Estimates for ideal, clean interfaces

- film of TaC(100) on MgSb$_{2}$O$_{6}$(001): ML-estimated r2SCAN+rVV10 (remark: this method failed a lab check: work of separation) ideal work of separation 2.84 J/m2
- film of Yb(100) on Co$_{2}$MnSi(110): ML-estimated r2SCAN+rVV10 ideal work of separation 2.62 J/m2
- film of Ta$_{2}$N(10-10) on Be(0001): ML-estimated r2SCAN+rVV10 ideal work of separation 3.43 J/m2
- film of ZrB$_{2}$(11-20) on Cu(111): ML-estimated r2SCAN+rVV10 ideal work of separation 3.6 J/m2
- Pb(111)/N-terminated tungsten carbide-structured TaN(0001) interface: ML-estimated r2SCAN+rVV10 (remark: this method has passed no lab check, and failed one on pairs that react) ideal work of separation 1.61 J/m2
- film of MoB(001) on Cr(100): ML-estimated r2SCAN+rVV10 ideal work of separation 4.17 J/m2
- film of Cr$_{3}$C(010) on SrAgP(0001): ML-estimated r2SCAN+rVV10 (remark: this method failed a lab check: work of separation) ideal work of separation 3.09 J/m2
- film of YCrO$_{3}$(100) on BeO(10-10): ML-estimated r2SCAN+rVV10 ideal work of separation 1.18 J/m2
- film of SnO$_{2}$(101) on SiS$_{2}$(100): ML-estimated r2SCAN+rVV10 ideal work of separation 0.26 J/m2
- film of MgGeAs$_{2}$(001) on PbSe(100): ML-estimated r2SCAN+rVV10 ideal work of separation 0.63 J/m2
- film of TaC(100) on HfRu(100): ML-estimated r2SCAN+rVV10 ideal work of separation 5.26 J/m2
- Ce(001)/MgWO$_{4}$(−111) interface: ML-estimated r2SCAN+rVV10 (remark: this method failed a lab check: a work of adhesion's change between two substrates) ideal work of separation 2.17 J/m2
- film of BaNbO$_{3}$(100) on VN(100): ML-estimated r2SCAN+rVV10 ideal work of separation 2.83 J/m2
- La(001)/ZrN(001) interface: ML-estimated r2SCAN+rVV10 (remark: this method has passed no lab check, and failed one on pairs that react) ideal work of separation 1.87 J/m2
- P63/mmc LiO(0001) on P-3m1 MgI2(0001): ML-estimated r2SCAN+rVV10 ideal work of separation 0.27 J/m2
- film of TaB$_{2}$(10-12) on CsH(100): ML-estimated r2SCAN+rVV10 (remark: this method failed a lab check: work of separation) ideal work of separation 1.36 J/m2
- film of Ti$_{3}$B$_{4}$(001) on TaRu(111): ML-estimated r2SCAN+rVV10 ideal work of separation 4.16 J/m2
- Fm-3m Ir(100) on Pm-3m SrZrO3(110): ML-estimated r2SCAN+rVV10 (remark: this method failed a lab check: work of separation) ideal work of separation 1.89 J/m2
- Cd(0001)/Mo$_{2}$C(101) interface: ML-estimated r2SCAN+rVV10 (remark: this method has passed no lab check, and failed one on pairs that react) ideal work of separation 2.2 J/m2
- film of Mo$_{3}$Si(100) on V(110): ML-estimated r2SCAN+rVV10 ideal work of separation 5.21 J/m2
- film of orthorhombic BiVO$_{4}$(010) on ZnSnF$_{6}$(01-12): ML-estimated r2SCAN+rVV10 ideal work of separation 0.76 J/m2
- film of Mn$_{2}$Au(001) on Pr$_{2}$O$_{2}$Te(101): ML-estimated r2SCAN+rVV10 (remark: this method failed a lab check: work of separation) ideal work of separation 1.25 J/m2
- Immm V3B4(112) on P63/mmc Ti3AlC2(0001): ML-estimated r2SCAN+rVV10 ideal work of separation 5.06 J/m2
- film of HfRu(110) on LuMg(110): ML-estimated r2SCAN+rVV10 ideal work of separation 3.31 J/m2